Values estimated by a neural network:

Compound, Space group, Case, Method, Remark, Transition level ε(+/0) measured from the VBM [eV]
InAgTeSe, Cc, point defect Al_In, ML-r²SCAN+rVV10 with HSE06 band edges, further charges may be stable, 0.01
TiZr₂S₆, C2/m, point defect Tiᵢ, ML-r²SCAN+rVV10 with HSE06 band edges, further charges may be stable, 1.21
Zn₇MgO₈, P3m1, point defect Ni_Mg, ML-HSE06, further charges may be stable, 0.89
La₂Be₂O₅, Ima2, point defect P_O, ML-HSE06, further charges may be stable, 2.29
GaN, F-43m, Pd on N's site, ML-r²SCAN with HSE06 band edges, further charges may be stable, 1.75
CoBi₄S₇, C2/m, point defect V_S, ML-DD-RSH-CAM, further charges may be stable, 1.30
NdLu₃O₆, R3̄, point defect Cl_O, ML-r²SCAN with HSE06 band edges, further charges may be stable; 4f levels left out, 4.85
ZnHgTe₂, Pna2₁, point defect Te_Zn, ML-DD-RSH-CAM, further charges may be stable, 0.41
Zn₂SrO₃, Immm, point defect Al_Zn, ML-DD-RSH-CAM, further charges may be stable, 4.40
BaYGaO4, P212121, Ga vacancy, ML-r²SCAN with HSE06 band edges, further charges may be stable, 1.59
LiCaAs, P-6m2, As vacancy, ML-r²SCAN+rVV10 with HSE06 band edges, further charges may be stable, 1.35
V₂Ba₃O₈, R3̄m, point defect Niᵢ, ML-DD-RSH-CAM, further charges may be stable, 4.70
SiO₂, I4̄2d, point defect Liᵢ, ML-HSE06, further charges may be stable, 6.60
La₂ZnS₄, Fd3̄m, point defect Sᵢ, ML-HSE06, further charges may be stable, 0.55
CdCuAgSiS₄, I4̄, point defect Pm_Cu, ML-HSE06, further charges may be stable; 4f levels left out, 1.91
Ca₄Sb₂O, I4/mmm, point defect V_Sb, ML-DD-RSH-CAM, further charges may be stable, 1.79